Estimates, from a fitted model

compound | ML-estimated linear thermal expansion coefficient [10⁻⁶ K⁻¹]
Ca3NaTaO6: 13.3
BaAl12Sb2As2: 12.8
iron monoantimonide (No. 191): 15.4
CuIr2O4: 6.3
Yb0.27Eu0.03Co4Sb12: 10.4
Fm-3m Ir0.65Al0.35: 8.6
Fe4Li14O13: 16.0
Sr0.6Ca3.4ErB3O10: 7.2
TiSnS4: 14.1
V0.7Mo0.3: 7.7
Mo0.54V0.46: 7.3
Sn0.95Ga0.05 (No. 227): 14.3
Cs2CoH2C4N4O: 23.2
thulium(III) bromide: 23.3
Sr8Ga33.9Si4Ge8.1: 17.4
B0.85Fe0.15 (No. 227): 7.4
TeGeO4: 11.7
SiGa6Te10: 12.2
InHSO5: 13.1
Mo0.24Cr2.76B4: 8.6
Gd11H3O2: 13.2
Ni3ScSb2: 12.7
Y7Br10: 21.9
Zr2SiSe: 9.6